| Formula | Symmetry | Functional | ρ_0 × λ [×10⁻¹⁶ Ω m²] |
|---|---|---|---|
| Mg₈Co₃Si₈Ir₃Ru₂ | P4̄m2 | ML-DFT-r2SCAN | 26 |
| La2VC | Immm | ML-r2SCAN+rVV10 | 22 |
| NbIrRhO₆ | P3̄1c | ML-DFT-r2SCAN | 37 |
| Au₅Sr₃ | P6̄2m | ML-DFT-r2SCAN | 24 |
| Bi₅Fe₄Al₁₅Zr₄ | P4̄3m | ML-DFT-r2SCAN | 64 |
| Ca₂BaP₆ | Cmmm | ML-r2SCAN+rVV10 | 39 |
| ScCoVSi2 | P4/nmm | ML-DFT-r2SCAN | 24 |
| La6AuZr5 | Cmmm | ML-DFT-r2SCAN | 17 |
| Au₂Bi₆ON | P2₁/c | ML-r2SCAN+rVV10 | 37 |
| ZnPr₄C | C2/c | ML-DFT-r2SCAN | 32 |
| Ba₈NSe₃S₃ | R3̄m | ML-r2SCAN+rVV10 | 166 |
| Pt₄Cu₂Al₄La₃Ca₂ | P4/mbm | ML-DFT-r2SCAN | 22 |
| Ir₁₂La₂₁Ca₄Sr₃ | P2₁/m | ML-DFT-r2SCAN | 49 |
| RhLa₈C₂ | C2/m | ML-r2SCAN+rVV10 | 34 |
| RuCaNaB₂ | I4̄m2 | ML-DFT-r2SCAN | 20 |
| Mn₂₄Sm₄Ge₂₁Sb₃ | Amm2 | ML-DFT-r2SCAN | 40 |
| Hf3Au2Zn | P-3m1 | ML-DFT-r2SCAN | 19 |
| NbVNi14 | P4/mmm | ML-DFT-r2SCAN | 17 |
| FeCrCu₆ | C2/m | ML-DFT-r2SCAN | 14 |
| PtNi₂Nb | P4/mmm | ML-DFT-r2SCAN | 11 |
| GaW₂Sn₄Hf | P4/mmm | ML-DFT-r2SCAN | 23 |
| GaZn₂La₆ | Fmmm | ML-DFT-r2SCAN | 20 |
| Pt₃TiCa₂Si₄ | R3̄m | ML-DFT-r2SCAN | 21 |
| Ag₈MnYb₇Ba₇S₂₃ | Pmn2₁ | ML-DFT-r2SCAN | 157 |